Compound & Method & Remark & Ideal work of separation (W$_{sep}$) [J m⁻²] \\
\hline
Si-ended 312 MAX-structured Ti$_3$SiC$_2$(0001) with a Bi(0001) overlayer & ML-r2SCAN+rVV10 & this method failed a lab check & 0.81 \\
bixbyite-structured Y$_2$O$_3$(110) with a TiAl(101) overlayer & ML-r2SCAN+rVV10 & this method failed a lab check & 1.47 \\
orthorhombic perovskite-structured LaGaO$_3$(010) with a W(110) overlayer & ML-r2SCAN+rVV10 & this method failed a lab check & 2.95 \\
α-MoB-structured MoB(112) with a Pt(001) overlayer & ML-r2SCAN+rVV10 & this method failed a lab check & 4.70 \\
Nb(110) on ZrSi2(111) (C49 structure) & ML-r2SCAN+rVV10 & this method failed a lab check & 3.78 \\
BaO-ended cubic perovskite-structured BaTiO$_3$(001) with a Hf(0001) overlayer & ML-r2SCAN+rVV10 & this method failed a lab check & 1.33 \\
rock salt-structured HfC(001) with an Al$_3$Sc(111) overlayer & ML-r2SCAN+rVV10 & this method failed a lab check & 2.13 \\
γ-LiAlO2-structured LiAlO$_2$(100) with a Nb(110) overlayer & ML-r2SCAN+rVV10 & this method failed a lab check & 1.00 \\
Mo(110) on B-ended TaB2(0001) (aluminium diboride structure) & ML-r2SCAN+rVV10 & this method failed a lab check & 5.14 \\
orthorhombic perovskite-structured LaGaO$_3$(010) with a Mo(110) overlayer & ML-r2SCAN+rVV10 & this method failed a lab check & 2.96 \\
Al-ended 211 MAX-structured Ta$_2$AlC(0001) with a Cu(001) overlayer & ML-r2SCAN+rVV10 & this method failed a lab check & 3.73 \\
X2 oxyorthosilicate-structured Y$_2$SiO$_5$($\bar{1}$11) with a CuZn(110) overlayer & ML-r2SCAN+rVV10 & this method failed a lab check & 0.96 \\
CuZn(110) on CaZrO3(001) (orthorhombic perovskite structure) & ML-r2SCAN+rVV10 & this method failed a lab check & 1.04 \\
molybdenum disilicide-structured WSi$_2$(101) with a Pt(001) overlayer & ML-r2SCAN+rVV10 & this method failed a lab check & 4.80 \\
rhenium diboride-structured ReB$_2$(10$\bar{1}$0) with a Ta(110) overlayer & ML-r2SCAN+rVV10 & this method failed a lab check & 5.76 \\
Cd(0001) on Sr-ended SrMoO3(001) (cubic perovskite structure) & ML-r2SCAN+rVV10 & this method failed a lab check & 0.87 \\
Bi(0001) on ZnAl2O4(001) (spinel structure) & ML-r2SCAN+rVV10 & this method failed a lab check & 0.36 \\
orthorhombic perovskite-structured NaTaO$_3$(120) with an Al(111) overlayer & ML-r2SCAN+rVV10 & this method failed a lab check & 0.82 \\
Y-ended aluminium diboride-structured YB$_2$(0001) with a Ta(110) overlayer & ML-r2SCAN+rVV10 & this method failed a lab check & 3.27 \\
rock salt-structured KCl(110) with a Zn(0001) overlayer & ML-r2SCAN+rVV10 & this method failed a lab check & 0.34 \\
wurtzite-structured AlN(10$\bar{1}$0) with an Y(0001) overlayer & ML-r2SCAN+rVV10 & this method failed a lab check & 2.52 \\
orthorhombic perovskite-structured YAlO$_3$(100) with a Sn(100) overlayer & ML-r2SCAN+rVV10 & this method failed a lab check & 0.74 \\
Co2Si-structured Ni$_2$Si(100) with a Zn(0001) overlayer & ML-r2SCAN+rVV10 & this method failed a lab check & 2.35 \\
B-ended aluminium diboride-structured ScB$_2$(0001) with a Pt(001) overlayer & ML-r2SCAN+rVV10 & this method failed a lab check & 5.20 \\
orthorhombic perovskite-structured YAlO$_3$(100) with a Tl(0001) overlayer & ML-r2SCAN+rVV10 & this method failed a lab check & 0.61 \\
scheelite-structured SrMoO$_4$(112) with a Mo(110) overlayer & ML-r2SCAN+rVV10 & this method failed a lab check & 1.34 \\
B-type pentoxide-structured Nb$_2$O$_5$(111) with a Mg(0001) overlayer & ML-r2SCAN+rVV10 & this method failed a lab check & 1.36 \\
tugarinovite-structured MoO$_2$(010) with a Cu$_3$Au(111) overlayer & ML-r2SCAN+rVV10 & this method failed a lab check & 0.93 \\
CrB-structured NbB(111) with a Ni(001) overlayer & ML-r2SCAN+rVV10 & this method failed a lab check & 4.80 \\
olivine-structured Mg$_2$SiO$_4$(100) with an Os(0001) overlayer & ML-r2SCAN+rVV10 & this method failed a lab check & 1.01 \\
Cd(0001) on LiF(110) (rock salt structure) & ML-r2SCAN+rVV10 & this method failed a lab check & 0.37 \\
Cu(111) on Al-ended Nb2AlC(0001) (211 MAX structure) & ML-r2SCAN+rVV10 & this method failed a lab check & 3.54 \\